- SiGe (Ge fraction 0.6875)/SiGe (Ge fraction 0.84375) heterojunction on a (001) Si0.75Ge0.25 substrate: ML-HSE06+SOC (remark: this method failed a lab check) electron barrier from the first layer into the second layer 0.07 eV
- MgS0.5625Te0.4375/GaAs0.0625Sb0.9375 on InP(001): ML-HSE06+SOC (remark: this method failed a lab check) electron barrier from the first layer into the second layer -0.35 eV
- In0.6875Ga0.3125As0.4375P0.5625/Al0.0625Ga0.9375As0.1875Sb0.8125 on InP(001): ML-HSE06+SOC (remark: this method failed a lab check) electron barrier from the first layer into the second layer 0.56 eV
- InP/In0.0625Al0.9375As0.625Sb0.375 on GaAs0.625Sb0.375(110): ML-HSE06+SOC (remark: this method failed a lab check) electron barrier from the first layer into the second layer 0.47 eV